Neural-network predictions for possibly hypothetical materials

BCa4N3 [Pm-3m, #221] by ML-r²SCAN+rVV10 => G 38.8 GPa
Ag [P63/mmc, #194], single titanium impurity atom by ML-DFT-r2SCAN => E_sol relative to the pure solute element 0.63 eV
Ru8Sn5Ta3(111) slab [C2/m, #12] by ML-DFT-r2SCAN => specific surface energy 1.74 J/m2
crystalline La3RhN4 on amorphous Al2O3 by ML-DFT-r2SCAN (remark: a learned potential made the glass) => unrelaxed work of separation 2.02 J/m2
ScB12–AlGaN2(10-10) interface by ML-DFT-r2SCAN => γ_int 1.75 J/m2
IrPd56Ru15(001) slab [C2/m, #12] by an ML model of the study of adsorption in HSE06+D4 (starting from r²SCAN's structures) => ΔE_O* (HSE06+D4) 1.37 eV
O2Ru(210) slab [Pbcn, #60] by ML-DFT-r2SCAN => ionisation energy 5.71 eV
BKO8P2Sr(11-2) slab [Cc, #9] by ML-DFT-r2SCAN => specific surface energy 0.63 J/m2
BCr3Si5 [Cmcm, #63], neutral chromium vacancy (VCr), Cr-rich limit by ML-DFT-r2SCAN => energy of formation 2.41 eV
Fe2Si3Ti3(0001) slab [P63/mcm, #193] by ML-RPBE => DFT (RPBE) adsorption energy for H* -0.90 eV
Os(0001)/single-layer TiS3 by ML-r²SCAN+rVV10 => unrelaxed work of separation W_sep 2.99 J/m2
H26N4P14 [P-1, #2] by ML-r²SCAN+rVV10 => electron band mass 1.90 m_e
RhTe–4H-SiC(000-1) interface by ML-DFT-r2SCAN => γ_int 0.76 J/m2
Y3AlS6 [Cmc21] by ML-DFT-r2SCAN => average LTC at 300 K excluding isotope scattering, from r2SCAN Boltzmann transport calculations 3.5 W/(m K)
Pnma GdGaO3(110) on F-43m AlAs(110) by ML-r²SCAN+rVV10 with HSE06 band edges (remark: 4f levels left out) => valence band offset Ev(GdGaO3) − Ev(AlAs) -3.20 eV
Mn5O3S12Y4 [P3m1, #156] by ML-r²SCAN+U => G 27.5 GPa
LaScSe4Sr(100) slab [P2/m, #10], from the bulk band edges by ML-r²SCAN+rVV10 => ionisation energy 4.64 eV
bilayer MnBi2Se4 by ML-r²SCAN+rVV10 (remark: this method failed a lab check) => work of separation W_sep 0.296 J/m2
Cs2ZnSnS4 [Fddd] by ML-r²SCAN+rVV10 => formation energy per atom -1.09 eV atom⁻¹
K(110) (Im-3m) with a TaN(10-10) (P-6m2) overlayer by ML-r²SCAN+rVV10 (remark: this method failed a lab check) => W_sep 1.03 J/m2
amorphous Hf48Si26Zr26 oxide by ML-r²SCAN+rVV10 (remark: a learned potential made the glass) => Young's modulus (Y) 119 GPa
NpRb2S4Y [P2/m, #10], fluorine atom occupying a sulfur lattice site (FS), Δμ at the growth limit of lowest defect ΔHf by ML-r²SCAN+rVV10 with HSE06 band edges (remark: further charges may be stable) => defect formation energy at mid-gap 0.46 eV
Ce2Ru3Cu [R-3m] by ML-DFT-r2SCAN => ωp 3.32 eV
Ni5Ta2 [C2/c, #15] by ML-DFT-r2SCAN => predicted electronic band gap 0.00 eV
CoHf3Pt2 [Pnma, #62], neutral cobalt vacancy (VCo), Co-rich limit by ML-DFT-r2SCAN => energy of formation 1.46 eV
Mg2PSr6 [P21/c, #14] by ML-PBEsol with spin–orbit coupling => bulk resistivity at room temperature 93 micro-ohm cm
amorphous iron-zirconium-boron alloy (89 at.% Fe, 6 at.% Zr and 5 at.% B) by ML-DFT-r2SCAN (remark: a learned potential made the glass) => density ρ 7.51 g/cm³
C7H6BrNO [P212121], (001) surface, from the bulk band edges by ML-DFT-r2SCAN => ionisation energy 5.95 eV
Co3Mg electrode on a-ZrO2 by ML-DFT-r2SCAN (remark: a learned potential made the glass; this method failed a lab check) => effective work function 3.70 eV
Si0.5Ge0.5/Si0.40625Ge0.59375 on Si0.5Ge0.5(001) by ML-HSE06 with spin–orbit coupling (remark: this method failed a lab check) => valence band offset Ev(Si0.5Ge0.5) − Ev(Si0.40625Ge0.59375) -0.09 eV
amorphous Hf97Cr3 oxide by ML-r²SCAN+rVV10 (remark: a learned potential made the glass) => Young's modulus (Y) 150 GPa
Ba2Ra2CuHgH12O12 [P-1] by ML-DFT-r2SCAN (remark: without LO-TO splitting) => highest-frequency Γ mode without LO–TO splitting 3764 cm-1